Approximate values: calculated results with some random noise added.

For Fe on Ga's site next to Li on Ga's site in β-Ga2O3 (C2/m), the pairing energy (isolated defects minus complex) for neutral defects expected from approximate HSE06 is about 0.3 eV.
As for the InₓGa₁₋ₓP (x = 0.6875)/AlₓGa₁₋ₓAs (x = 0.8125) interface, coherently strained to (001)-oriented GaAs, the valence-band edge of In₀.₆₈₇₅Ga₀.₃₁₂₅P above that of Al₀.₈₁₂₅Ga₀.₁₈₇₅As with approximate HSE06 + SOC comes out at 0.11 eV.
The entry for Si0.5625Ge0.4375/Ge on Si0.5Ge0.5(001) records the approximate HSE06 + SOC valence-band edge of Si₀.₅₆₂₅Ge₀.₄₃₇₅ above that of Ge as -0.6 eV.
When CaFI on WSe2 (remark: this method failed a lab check: barrier for holes) is treated with approximate r2SCAN+rVV10 with HSE06 band edges, the valence-band edge of WSe₂ above that of CaFI is about 1.82 eV.
With the approximate HSE06 functional, the (+4/0) thermodynamic transition level below the conduction band edge for C on N's site next to Mg on Al's site in wurtzite AlN (P63mc) (remark: C_N–Mg_Al(+4) can rearrange into a lower defect; C_N–Mg_Al(+4) may not be converged) works out to about 4.46 eV.
Checked the approximate HSE06 pairing energy (isolated defects minus complex) for neutral defects for the complex formed by Sr substituting for Hf and H at an interstitial site in HfZrO₄ (hafnium zirconium oxide) (No. 7, ordered arrangement of the alloy atoms) and got 3.55 eV.
The approximate r2SCAN prediction for the band offset shift (InAs − GaSb) of phosphorus substituted for antimony at the interface of InAs grown on GaSb(001) (impurity sheet density 0.66×10¹⁴ cm⁻²) is 0.0 eV.
For the Sc-for-Ga or Sc-for-In substitution at the heterointerface of In₀.₅Ga₀.₅As on (001)-oriented InP (impurity sheet density 0.72×10¹⁴ cm⁻²), we find the approximate r2SCAN segregation energy from bulk InP to be -0.06 eV.
[approximate dielectric-dependent hybrid + SOC] The conduction-band edge of β-Al₀.₂₅Ga₁.₇₅O₃ above that of β-Ga₂O₃ for β-Ga2O3/β-Al0.25Ga1.75O3 on β-Ga2O3(−201) is -0.1 eV.
Q: What is the approximate HSE06 pairing energy (isolated defects minus complex) for neutral defects for the complex formed by Mg substituting for Sc and a missing Sc atom in bixbyite Sc₂O₃? A: 0.91 eV.
For Al on Si's site next to Al on Si's site in 4H-SiC (P63mc), the pairing energy (isolated defects minus complex) for neutral defects at the approximate HSE06 level of theory is 0.3 eV.
For the energy of segregation per defect of the Cu Σ27(115) GB with interstitial O at site 2 and S substituting for Cu at the expanded site, approximate r2SCAN yields -0.48 eV.
Note on the complex formed by F substituting for O and F substituting for O in rutile (TiO₂) (remark: sensitive to the host's soft mode): metastable (+2/+1) thermodynamic transition level above the valence band edge with approximate HSE06 is 3.39 eV.
Within the approximate HSE06 approximation, the (0/-2) thermodynamic transition level above the valence band edge for a hafnium–oxygen divacancy in zircon-type HfSiO₄ takes the value 1.85 eV.
Turning to the complex formed by Sc substituting for Hf and a missing O atom in monoclinic HfO₂, the approximate HSE06 pairing energy (isolated defects minus complex) for (Sc(Hf)–v(O))′′ formed from Sc(Hf)′ + v(O)′ amounts to about -0.51 eV.
With exchange and correlation described by approximate HSE06, the (+1/0) thermodynamic transition level below the conduction band edge for a missing C atom in zinc-blende SiC is about 0.68 eV.
